Estimated by a model fitted to DFT

| Crystal | Theory | Remark | Result |
|---|---|---|---|
| fcc Cu(110) on top of tetragonal Mo5Si3(110) | ML-r²SCAN+rVV10 | - | work of separation per unit area 4.1 J m-2 |
| P6/mmm YCu5(10-10) on Pmmn Ag3Sn(001) | ML-r²SCAN+rVV10 | - | work of separation per unit area 2.3 J m-2 |
| I41/amd MoB(001) on P-3m1 MgCl2(0001) | ML-r²SCAN+rVV10 | this method failed a lab check: work of separation | work of separation per unit area 0.3 J m-2 |
| trigonal Ta2C(0001) on top of tetragonal WSi2(101) | ML-r²SCAN+rVV10 | - | work of separation per unit area 4.7 J m-2 |
| Fm-3m Mg2Ge(110) on I-42m Cu2CdSnTe4(001) | ML-r²SCAN+rVV10 | - | work of separation per unit area 0.8 J m-2 |
| P63/mmc Ti2InN(0001) on I4/mmm Gd2BiO2(101) | ML-r²SCAN+rVV10 | - | work of separation per unit area 2.9 J m-2 |
| cubic LuRh2(111) on top of CsCl-type LiTl(100) | ML-r²SCAN+rVV10 | - | work of separation per unit area 2.4 J m-2 |
| F-43m GaAs(111)A on P63mc ZnS(0001)A | ML-r²SCAN+rVV10 | - | work of separation per unit area 1.1 J m-2 |
| grossite CaAl4O7(100) on top of tetragonal ZnCN2(100) | ML-r²SCAN+rVV10 | - | work of separation per unit area 1 J m-2 |
| bcc Li(110) on top of cubic TaN(100) | ML-r²SCAN+rVV10 | - | work of separation per unit area 1.7 J m-2 |
| bcc V(110) on top of rhombohedral MgTiO3(0001) | ML-r²SCAN+rVV10 | this method failed a lab check: work of separation | work of separation per unit area 2.3 J m-2 |
| Mg(0001)/B-terminated aluminium diboride-structured ScB2(0001) | ML-r²SCAN+rVV10 | this method has passed no lab check, and failed one on pairs that react | interface separation energy 4.1 J m-2 |
| fcc Ni(111) on top of cubic TiRu(100) | ML-r²SCAN+rVV10 | - | work of separation per unit area 5.1 J m-2 |
| tetragonal Ni3P(110) on top of cubic SnTe(100) | ML-r²SCAN+rVV10 | this method failed a lab check: work of separation | work of separation per unit area 1.4 J m-2 |
| tetragonal WB(112) on top of β-Mo2N(001) | ML-r²SCAN+rVV10 | - | work of separation per unit area 4.2 J m-2 |
| monoclinic ZnV2O6(001) on top of trirutile MgTa2O6(100) | ML-r²SCAN+rVV10 | - | work of separation per unit area 1.5 J m-2 |
| antiperovskite Ti3InN(111) on top of rhombohedral MgTiO3(0001) | ML-r²SCAN+rVV10 | this method failed a lab check: work of separation | work of separation per unit area 2 J m-2 |
| hexagonal PbI2(0001) [4H polytype] on top of rock-salt KH(110) | ML-r²SCAN+rVV10 | - | work of separation per unit area 0.2 J m-2 |
| bcc Cs(110) on top of body-centered tetragonal In(001) | ML-r²SCAN+rVV10 | - | work of separation per unit area 0.7 J m-2 |
| I4/m Nb21S8(110) on P6322 Ni3N(11-21) | ML-r²SCAN+rVV10 | - | work of separation per unit area 4.4 J m-2 |
| half-Heusler TmNiSb(110) on top of hexagonal BeO(11-20) | ML-r²SCAN+rVV10 | - | work of separation per unit area 0.8 J m-2 |
| hexagonal Tb(10-11) on top of hexagonal Zr(10-10) | ML-r²SCAN+rVV10 | - | work of separation per unit area 2.6 J m-2 |
| C15 ZrW2(110) on top of cubic HoTl(110) | ML-r²SCAN+rVV10 | - | work of separation per unit area 3.5 J m-2 |
| Pm-3m NbO(100) on Pmmn Cu3Al(001) | ML-r²SCAN+rVV10 | - | work of separation per unit area 3.2 J m-2 |